Predictions of a model fitted to DFT for possibly hypothetical materials:

ML-r2SCAN meta-GGA gives orthorhombic Rh2Ca2SbP (Pmc2_1) a σ_abs/V for a small spherical nanoparticle in water at λ = 400–700 nm of 18 μm²/μm³.